Properties predicted by machine learning for real and hypothetical materials:

ML-r²SCAN shifted to the HSE06 gap predicts that rhombohedral NaCuCl2 in R-3m has an estimated offset of the absorption onset above the band gap of 0.86 eV.